Estimates, from a fitted model

For each compound: ML-estimated band-gap energy [eV]; ML-estimated Debye temperature θ_D [K]
CaCe2S3.97Te0.03 | 2.18 299
NaMoO2 | 2.25 550
Rb2SnBr4.59I1.41 | 2.12 118
K2SrTa6Cl18 | 1.50 174
BaRb2SiTe4 | 2.17 130
HAuO2 | 2.11 239
AsSeBr | 2.02 153
InBiBr6 | 2.59 125
Y4Zr(SeO)4 | 1.27 321
Ca2GaNbO6 | 3.88 551
TcNiMo3O12 | 1.68 357
Ta0.5Ge0.24N0.76O1.5 | 3.36 372
Cd0.6Al0.4O | 2.70 392
AlNiHg2Se5Ag | 1.13 163
CsZr2Se6 | 1.21 166
FeGe3Pd3S7 | 1.45 269
Na2.8Y0.7Ta0.3Cl6 | 3.37 228
ordered Zn0.5Hg1.5OCl2 | 2.79 140
Sr2ZnBr2O2 | 3.55 268
AgGa0.95Al0.05O2 | 2.60 371
Hg0.5Cu0.5O | 1.58 207
SrZnSeO | 3.07 286
monoclinic AgSnP (P2_1/c) | 0.74 224
GeS0.1Te0.9 | 0.68 213
Na4.7K0.3In2Te6 | 1.75 144
ordered TlTe0.5Se1.5 | 1.13 131
OS | 3.51 205
Tl2In2TeS3 | 1.91 155
La0.016In0.04Ga0.024Sn0.95Te | 0.29 190
GaN0.92As0.08 | 2.57 594
triclinic CuSb(PO3)2 (P-1) | 2.44 319
GeSiS | 1.14 353